Surrogate-model predictions

| Compound | Symmetry | System | Method | Remark | Result |
|---|---|---|---|---|---|
| SnO2 | - | Nb on interstitial sites in charge state +2, rutile | estimated r2SCAN | - | migration enthalpy 1.44 eV |
| HfZrO4 | Pc | substitutional zinc on the zirconium sublattice beside zinc substituting for hafnium, an ordered alloy | estimated HSE06 | - | binding energy for Zn_Hf(-2) + Zn_Zr(-2) → Zn_Hf–Zn_Zr(-4) -0.34 eV |
| 3C-SiC | - | Cd on Si's site next to Sb on Si's site | estimated HSE06 | - | binding energy (Fermi level at the valence band's top) -0.14 eV |
| wurtzite BeO | - | Na substituting for Be adjacent to K at an interstitial site | estimated HSE06 | shallow levels aren't counted | ε(+1/0) referenced to the valence band edge 0.61 eV |
| cubic AsGa | - | defect pair of a vanadium interstitial defect and a Si atom occupying a Ga lattice site | ML-HSE06 hybrid DFT | shallow levels aren't counted | transition level above valence band (+2/+1) 0.76 eV |
| Si-I | - | S on Si's site next to interstitial Li | ML-predicted HSE06 | shallow levels aren't counted | ε(+2/+1) referenced to the valence band edge 0.06 eV |
| wurtzite AlN | - | In_Al substitutional defect and the Cl interstitial on neighbouring sites | ML-predicted HSE06 | - | binding energy (positive if they attract) (between neutral defects) 0.16 eV |
| zincite (ZnO) | - | complex of an extra, interstitial Cu atom and a Li atom at an interstitial site | ML-HSE06 | - | complex binding energy, Cu_i(+2) + Li_i(+1) → Cu_i–Li_i(+3) -0.82 eV |
| TiC | - | As_Ti with a neighbouring V_Ti, rock-salt | ML-estimated r2SCAN | - | migration barrier 4.77 eV |
| bixbyite Sc2O3 | - | Br on the O site paired with a O vacancy with charge +3 | ML-r2SCAN | - | migration enthalpy 2 eV |
| beta-Si3N4 | - | complex of the Zr-on-Si substitution and the Ti_Si substitutional defect at nearest-neighbour separation | ML-estimated HSE06 | - | binding energy (positive if they attract) (Fermi level at mid-gap) 0.09 eV |
| HfSiO4 | I41/amd | nearest-neighbor pair of P on the O site and Ge in place of one Hf atom | surrogate HSE06 | - | fixed-charge binding energy (q = +7) 1.17 eV |
| YOF | R-3m | vacancy-assisted W on Y sites (with V_Y) with charge 0, rhombohedral | ML-r2SCAN | - | kinetic barrier to long-range diffusion 3.4 eV |
| diamond | - | Al_C substitutional defect directly beside Mn at an interstitial site | ML-estimated HSE06 | - | binding energy (positive if they attract) (Al_C(-1) + Mn_i(+1) → Al_C–Mn_i(0)) 2 eV |
| hexagonal La2O3 | - | Y_La substitutional defect immediately neighbouring Cd at a site normally held by La | ML-estimated HSE06 | shallow levels aren't counted | +1/0 level relative to the VBM 0.71 eV |
| zinc-blende ZnTe | - | W at a site normally held by Zn immediately neighbouring the Cl_Te substitutional defect | estimated HSE06 | - | complex binding energy for total charge 0 0.97 eV |
| ZrO2 | P42/nmc | interstitial magnesium diffusion, tetragonal, charge +2 | estimated HSE06 | - | activation energy for migration 2.04 eV |
| wurtzite GaN | - | As on N's site next to Na on Ga's site | surrogate HSE06 | shallow levels aren't counted | +2/+1 charge-state transition energy above the VBM 0.74 eV |
| Ta | Im-3m | interstitial F atom, bcc | ML-predicted r2SCAN | - | migration barrier 0.81 eV |
| monoclinic HfO2 | P21/c | complex of a Sc_Hf substitution and Te replacing an O atom | ML-estimated HSE06 | - | pair binding energy at total charge +7 2.39 eV |
| zinc-blende GaP | F-43m | Mg-on-Ga substitution immediately neighbouring the Cu_Ga substitutional defect | estimated HSE06 | - | binding energy (positive if they attract) (Cu_Ga(-2) + Mg_Ga(-1) → Cu_Ga–Mg_Ga(-3)) -0.64 eV |
| CuAu-I ordered InGaAs2 | P-4m2 | first-neighbour pair formed by a single Nb atom replacing In and C occupying one As site, an ordered alloy | surrogate HSE06 | - | binding energy evaluated at mid-gap 0.61 eV |
| TiO2 | I41/amd | migration of interstitial F, anatase, charge +1 | surrogate HSE06 | - | energy barrier for diffusion (excluding formation) 2.07 eV |
| beta-Ga2O3 | C2/m | nearest-neighbor pair of a nitrogen atom at an interstitial site and molybdenum in place of one gallium atom | ML-estimated HSE06 | - | binding energy (positive if they attract) (Mo_Ga(+1) + N_i(-1) → Mo_Ga–N_i(0)) 1.19 eV |